SrHfPb3Se5S in I4/mmm, no. 139 | ML-r2SCAN+rVV10 | cohesive energy 4.28 eV per atom
YTi2GaC in Cmcm, no. 63 | ML-r²SCAN | cohesive energy 5.50 eV per atom
Ba3TaNbCu3Se8 in C2/m, no. 12 | ML-r2SCAN+rVV10 | cohesive energy 4.75 eV per atom
Cu7CdCr8Hf8S32 in Fmm2, no. 42 | ML-r²SCAN | cohesive energy 4.80 eV per atom
Ni7Bi2Te2 in Pmn21, no. 31 | ML-r²SCAN | cohesive energy 3.81 eV per atom
Mn2TiGa in Fm-3m, no. 225 | ML-r²SCAN | cohesive energy 3.80 eV per atom
Mg3MoIr3C12 in P4/mmm | ML-r²SCAN | cohesive energy 6.31 eV per atom
La18Ni5AgAu3 in Cmmm | ML-r²SCAN | cohesive energy 4.27 eV per atom
LaCrO4(OH) in P21/c, no. 14 | ML-r²SCAN | cohesive energy 5.45 eV per atom
Mg12Zn3InSe16 in R3m, no. 160 | ML-r²SCAN | cohesive energy 3.38 eV per atom
Mg7Mn5V2P4O20 in R-3m, no. 166 | ML-r²SCAN | cohesive energy 5.41 eV per atom
TlSr2CdCu2O7 in P4/mmm, no. 123 | ML-r²SCAN | cohesive energy 4.21 eV per atom